Rough figures, taken from calculations and perturbed at random.

System: the Se-on-Ge defect in atomic layer 4 (site 5, next to 2 Ge and 2 Si atoms) of the Si₀.₅Ge₀.₅/amorphous Ti₀.₅₀(Si,Ge)0.50 junction, wide sample 4; functional: approximate HSE06 + spin-orbit coupling; shift of the electron barrier: -0.1 eV.
According to approximate r2SCAN, the upper bound on the migration barrier (within the (1 0 0) plane) for Feᵢ diffusion in β-Ga₂O₃ (C2/m, triply positive, unpaired electrons: 5) equals 1.5 eV.
The approximate r2SCAN+rVV10 data give the work of separation for In₂Si₂O₇ (110) with a RuB₂ (001) overlayer (remark: this method failed a lab check: work of separation) as 1.57 J/m².
Approximate HSE06 binding energy (positive if they attract) (between neutral defects) for a defect pair of O-site S and Hf-site Si in m-HfO₂ (remark: a level of S_O–Si_Hf may be missing): 1.9 eV.
Within the approximate HSE06 approximation, the binding energy (positive if they attract) (between neutral defects) for a defect pair of a missing Zn atom and a H interstitial defect in zinc blende ZnSe (F4̄3m) takes the value 2.81 eV.
Next is Se_Ge at the a-Ti₀.₅₀(Si,Ge)0.50/Si₀.₅Ge₀.₅ contact (plane 2, site 2, 1 Ge + 3 Si neighbours, sample 10), where approximate r2SCAN (VASP, relaxed) puts the segregation energy from the bulk at -2.1 eV.
Question: For a defect pair of Se-site P and W-site Re in 2H-WSe₂ (remark: the donor level of Re_W is probably too deep), what is the binding energy (positive if they attract) (between neutral defects) in approximate HSE06? Answer: about 1.3 eV.
The electron barrier from the first layer into the second that approximate HSE06 + spin-orbit coupling assigns to the Si₀.₅₆₂₅Ge₀.₄₃₇₅/Ge heterojunction, pseudomorphic on Si₀.₅Ge₀.₅(001) is about -0.04 eV.
In the approximate r2SCAN+rVV10 description of monolayer SnO on TaN(110) (remark: the sheet didn't stay whole), the unrelaxed work of separation is 1.86 J/m².
If approximate HSE06 + spin-orbit coupling is used for the In₀.₁₈₇₅Al₀.₈₁₂₅As₀.₄₃₇₅Sb₀.₅₆₂₅/AlP₀.₂₅Sb₀.₇₅ heterojunction, pseudomorphic on InP₀.₈₁₂₅Sb₀.₁₈₇₅(001), the resulting electron barrier from the first layer into the second is 0.0 eV.
Q: What is the approximate r2SCAN+rVV10 with HSE06 band edges hole barrier for Pm-3m Sc3InN(100) on P-62m CaAgAs(10-10) (remark: this method failed a lab check: a barrier's change between two metals on one substrate)? A: 0.12 eV.
For a system consisting of Ca on Zr's site next to Ti on Zr's site in monoclinic ZrO2 (P21/c) (remark: the host may rearrange around Ca_Zr–Ti_Zr(0)), the approximate r2SCAN metastable transition level above valence band (0/-1) is about 0.28 eV.
